Neural-network predictions (not simulated directly).

At the ML-r²SCANh level, In5Rb9Ge7O26 (R3) shows a D_calc of 5.0 g/cm3.
At the ML-PBEsol+U level, Ir6MgDy6Ca2O24 (P-1) shows a reflectivity below the band gap of 0.25.
At the ML-DFT-r2SCAN level, Fe2Pd3Al5 (Ibam) shows a −Re(ε)/Im(ε) at a wavelength of 633 nm of 0.2.
According to ML-DFT-r2SCAN, AlAuCe6 (I4/mmm) has a −Re(ε)/Im(ε) at a wavelength of 633 nm of 0.4.